Task: estimate the ML-r2SCAN result for Rh9Fe3Ca8 (space group Cmce).
Answer: shear modulus 33.2 GPa

Task: estimate the ML-r2SCAN result for amorphous Si28.8Al6.8O58N6.4 (remark: a learned potential made the glass).
Answer: formation energy -2.71 eV/atom

Q: What does ML-r2SCAN give for amorphous nickel-boron-nitrogen (83 at.% Ni, 9 at.% B and 8 at.% N) (remark: a learned potential made the glass; the modulus is about 15% above a fully relaxed glass's)?
A: The Young's modulus is 123 GPa.

Task: estimate the ML-r2SCAN result for CoIn2ScS6 (space group R3).
Answer: predicted band gap 1.16 eV